# Predictions of a model fitted to DFT for real and hypothetical materials

[ML-HSE06 + spin-orbit coupling] InxAl1−xSb (x = 0.3125)/InxGa1−xSb (x = 0.875), coherently strained to (001)-oriented In0.875Ga0.125Sb (remark: this method failed a lab check): electron barrier from the first layer into the second = -0.75 eV
[ML-HSE06 + spin-orbit coupling] InxGa1−xAs (x = 0.6875)/MgSe1−xTex (x = 0.0625), coherently strained to (110)-oriented AlAs0.5625Sb0.4375 (remark: this method failed a lab check): electron barrier from the first layer into the second = 1.09 eV
[ML-HSE06 + spin-orbit coupling] AlxGa1−xAs (x = 0.3125)/Al0.625Ga0.375As0.75Sb0.25, coherently strained to (001)-oriented InP (remark: this method failed a lab check): electron barrier from the first layer into the second = 0.37 eV
[ML-HSE06 + spin-orbit coupling] Si1−xGex (x = 0.125)/GaP1−xSbx (x = 0.625), coherently strained to (001)-oriented Si0.375Ge0.625 (remark: this method failed a lab check): electron barrier from the first layer into the second = 0.60 eV